Estimates, from a fitted model

We take the ML-estimated total thermal conductivity of NdPdS to be 97 W/(m K).